| Compound | Symmetry | Functional | Predicted E_gap [eV] |
|---|---|---|---|
| Al2PuCl8 | C2/c | ML-r2SCAN+rVV10 | 0.76 |